Task: estimate the ML-DFT-r2SCAN result for GaZnDy (Pnma, orthorhombic) (remark: 4f levels left out).
Answer: estimated band gap 0.00 eV

Task: estimate the ML-DFT-r2SCAN result for the Hf3Ru–Al2O3 interface (remark: a learned potential made the glass).
Answer: unrelaxed work of separation 3.48 J/m²

Task: estimate the ML-DFT-r2SCAN result for Ga2La2RbCsAs2O10 (C222, orthorhombic).
Answer: mean lattice thermal conductivity with one isotope of each element at 300 K by the Boltzmann equation in r2SCAN 1.36 W/(m K)

Q: What does ML-r2SCAN+rVV10 with HSE06 band edges give for NbRh3(110) on a BaMg2As2(0001) substrate, coincidence cell 2 (remark: this method failed a lab check)?
A: The electron barrier is 0.49 eV.

Task: estimate the ML-DFT-r2SCAN result for WRh3 deposited on diamond(110).
Answer: interface energy 4.33 J/m²

Task: estimate the ML-DFT-r2SCAN result for the Hf3Si–Al2O3 interface (remark: a learned potential made the glass; this method failed a lab check).
Answer: effective work function 3.69 eV

Q: What does ML-DFT-r2SCAN give for amorphous B19.9Nb14.4O65.8 (remark: a learned potential made the glass)?
A: The static dielectric constant is 10.5.

Task: estimate the ML-r2SCAN with HSE06 band edges result for CaGe2 on 6H-SiC(000-1) (remark: this method failed a lab check).
Answer: electron barrier 2.70 eV